Machine-learning estimates, not calculations

estimated r²SCAN+rVV10 predicts that TeO$_{3}$(11-20) [R-3c] deposited on GeO$_{2}$(100) [P4$_{2}$/mnm] has a W$_{sep}$ of 2.29 J m⁻².
estimated r²SCAN+rVV10 predicts that ThCl$_{4}$(001) [I4$_{1}$/amd] deposited on AuI(001) [P4$_{2}$/ncm] has a W$_{sep}$ of 0.17 J m⁻².